Estimates from a network trained on simulations for real and hypothetical materials (not simulated directly)

ML-DFT-r2SCAN run on Al2 Li3 Re2 Sb12 Zn3 (space group Cm) finished: volumetric mass density = 6.34 g/cm³
ML-r2SCAN with HSE06 band edges run on Pt1 Se1 Sn1 (space group Pca21), chlorine substituting for selenium (ClSe), at the chemical potential limit most favorable to the defect (remark: further charges may be stable) finished: formation energy E_f of the defect with charge -1 for a Fermi level at the top of the valence band = 2.25 eV
ML-DFT-r2SCAN run on Si1 V1 (space group C2/m) finished: shear sound velocity = 4.80 km/s
ML-DFT-r2SCAN run on Fe9 Ga21 Ir7 Nb6 Sc2 Y9 (space group Pmm2) finished: μ_0M = 0.002 T
ML-DFT-r2SCAN run on Se7 Sr1 Y4 (space group Cm), absolute temperature 300 K finished: tunnelling contribution as a percentage of thermal conductivity = 24.2
ML-DFT-r2SCAN run on Be2 O6 Sb1 Sm1 (space group P21/c) finished: index of refraction = 1.93
ML-r2SCAN+rVV10 run on YVO4(100) with a TiN(001) overlayer (remark: this method failed a lab check) finished: θ_c = 117 degrees
ML-DFT-r2SCAN run on Ag3 Al3 Ni1 Sn1 Y24 (space group P-62m) finished: maximum plasma frequency = 1.62 eV
ML-DFT-r2SCAN run on Mg1 Pt5 (space group Cmmm) finished: negative of the ratio of the real to the imaginary part of the permittivity at 633 nm = 0.60
ML-r2SCAN+rVV10 shifted to the HSE06 gap run on Ba1 Ga6 Te10 (space group C2) finished: double refraction at long wavelengths = 0.082
ML-r2SCAN+U run on Al8 Fe1 Ni3 O36 Si10 (space group C2) finished: electron effective mass for density of states calculations = 17.5 m0
ML-DFT-r2SCAN run on Nb4 Pd1 Pt1 (space group P4/mmm) finished: bandgap calculated with spin–orbit coupling (SOC) = 0.00 eV
ML-r2SCAN+U shifted to the HSE06 gap run on Zn2CrSbO6 (space group P21/m) finished: optical constant n at 589 nm = 2.11
ML-DFT-r2SCAN run on Al2 Ge1 Rh1 (space group Pmma) finished: Re(ε) at 633 nm = -2.3
ML-DFT-r2SCAN run on B2O2S (space group I41/amd) finished: Debye temperature (Θ_D) = 536 K
ML-r2SCAN+rVV10 run on C8H16Au2N8Nb (space group C2/m) finished: maximum ω_LO(Γ) = 3454 cm-1